Estimates, from a fitted model

Columns: ML-estimated band gap [eV]; ML-estimated volume per atom V₀ [Å³ per atom]; ML-estimated highest optical mode frequency [wavenumbers]; ML-estimated bulk modulus [gigapascals]
copper gallium tin sulfide CuGa0.98Sn0.02S2 2.41 18.8 370 90
Mn0.68Zn0.32GeN2 2.61 12.0 809 160
Zn0.65Cd0.35Se 2.24 24 225 60
AsOBr (Pnma) 3.50 23 707 16
Sb0.25As0.75OF 4.27 16.4 780 19
Ba0.15Al6B4.85O15F3 8.36 9.1 1359 160
Zn0.99Mn2.01O4 2.06 10.8 674 190
BiSe0.96S0.04I 1.33 32 211 23
CuH5C6SeO 2.48 11.7 3260 14
cesium zinc cobalt bromide Cs3Zn0.9Co0.1Br5 4.41 39 188 12
In1.94Hg5Pb0.06Se8 (F-43m) 0.79 28 205 41
tin indium telluride SnIn5Te8 0.97 35 189 25
cesium lithium bismuth chloride Cs2LiBiCl6 3.47 30 291 20
LaCu2P2S7 2.54 21 574 43
K0.55Rb0.45SnI3 1.71 41 128 13
indium gallium nitride In0.16Ga0.84N 2.75 12.0 720 180
V0.05CuAs0.95H4O5.5 3.38 9.7 2835 41
Cu0.788Ag1.182Zn0.98Ge0.09Si0.93Se4 2.10 23 424 63
aluminum indium nitride Al0.57In0.43N 3.11 12.3 763 170
Tl2Y2CdTe3Se4 1.16 30 219 36
aluminum gallium nitride Al0.78Ga0.22N 5.27 10.6 783 200
Al2NiRuO6 1.46 9.4 765 210
nickel gallium selenide NiGa2Se4 1.17 22 309 39
H0.5Zn0.5Co0.5O2 1.58 10.0 1672 90